At the ML-DFT (r2SCAN) level, NbCrSbC in P$\bar{3}$m1 shows a solar absorptivity of the opaque material of 41.7 %. At the ML-DFT (r2SCAN) level, La$_2$Co$_3$AuGa$_4$ in Cm shows a solar absorptivity of the opaque material of 42.5 %. At the ML-DFT (r2SCAN) level, Mg2C in P63/mmc shows a solar absorptivity of the opaque material of 58.4 %. According to ML-DFT (r2SCAN), Ga$_2$Ir$_3$Pt$_2$ in I4$_1$/amd has a solar absorptivity of the opaque material of 36.1 %. At the ML-DFT (r2SCAN) level, V$_2$In in C2/c shows a solar absorptivity of the opaque material of 44.8 %. According to ML-DFT (r2SCAN), HfZr$_3$Al$_2$Fe$_6$ in Fm$\bar{3}$m has a solar absorptivity of the opaque material of 45.8 %. At the ML-DFT (r2SCAN) level, Ni$_8$Ge$_3$ in C2/m shows a solar absorptivity of the opaque material of 37.7 %. According to ML-DFT (r2SCAN), HfNbSnB in P$\bar{3}$m1 has a solar absorptivity of the opaque material of 46.6 %. At the ML-DFT (r2SCAN) level, MoZnSb in I4mm shows a solar absorptivity of the opaque material of 52.6 %. At the ML-DFT (r2SCAN) level, PtCuZn$_3$ in C2/c shows a solar absorptivity of the opaque material of 26.5 %. At the ML-DFT (r2SCAN) level, Ba$_4$AgPt$_3$ in Pmm2 shows a solar absorptivity of the opaque material of 57.4 %. At the ML-DFT (r2SCAN) level, Ca$_3$ScP$_4$ in P4/mmm shows a solar absorptivity of the opaque material of 55.1 %. At the ML-DFT (r2SCAN) level, Sc$_4$AlGa$_{11}$AgPd$_4$ in Pmmm shows a solar absorptivity of the opaque material of 39.5 %. At the ML-DFT (r2SCAN) level, Ba$_2$Zn$_4$Ga$_3$Tb in P$\bar{4}$m2 shows a solar absorptivity of the opaque material of 42.0 %. At the ML-DFT (r2SCAN) level, Sr3Al12In2Ga in P-1 shows a solar absorptivity of the opaque material of 30.7 %. According to ML-DFT (r2SCAN), BaAuSi in P$\bar{6}$m2 has a solar absorptivity of the opaque material of 45.4 %. At the ML-DFT (r2SCAN) level, Mo2Al in I4/mmm shows a solar absorptivity of the opaque material of 45.4 %. At the ML-DFT (r2SCAN) level, VRh$_4$In$_3$ in R$\bar{3}$m shows a solar absorptivity of the opaque material of 43.8 %. According to ML-r²SCAN+rVV10, Ba$_8$AsN$_4$ in C2/m has a solar absorptivity of the opaque material of 74.6 %. According to ML-DFT (r2SCAN), Hf$_2$Mg$_5$Sn$_4$Bi$_3$Pd$_3$ in Pnma has a solar absorptivity of the opaque material of 41.2 %. At the ML-DFT (r2SCAN) level, Zr$_2$NbIn in P4/mmm shows a solar absorptivity of the opaque material of 44.4 %. According to ML-DFT (r2SCAN), Y$_6$Ga in R$\bar{3}$ has a solar absorptivity of the opaque material of 43.5 %. According to ML-DFT (r2SCAN), LaTi2N4 in Cmcm has a solar absorptivity of the opaque material of 65.5 %. According to ML-DFT (r2SCAN), Ba2Sr2Al5Zn5Ga6 in C2/m has a solar absorptivity of the opaque material of 35.0 %. At the ML-DFT (r2SCAN) level, VTiGa$_6$ in P4/mmm shows a solar absorptivity of the opaque material of 46.2 %. At the ML-DFT (r2SCAN) level, Zr3MnCu2 in Cmmm shows a solar absorptivity of the opaque material of 41.6 %. According to ML-DFT (r2SCAN), La$_2$ZnPd$_4$Al$_3$ in P$\bar{4}$m2 has a solar absorptivity of the opaque material of 33.8 %. At the ML-DFT (r2SCAN) level, ZrPd$_2$Si in Cmcm shows a solar absorptivity of the opaque material of 46.0 %. At the ML-DFT (r2SCAN) level, Hf$_3$Al$_9$Si$_6$Ni$_8$Ag in F$\bar{4}$3m shows a solar absorptivity of the opaque material of 48.8 %. At the ML-DFT (r2SCAN) level, Mn$_6$AlGe in P4/mmm shows a solar absorptivity of the opaque material of 44.9 %. According to ML-r²SCAN+rVV10, BaInSb$_2$P$_2$ in C2/m has a solar absorptivity of the opaque material of 58.3 %. According to ML-DFT (r2SCAN), Ca$_3$RhSi in Pnma has a solar absorptivity of the opaque material of 49.5 %.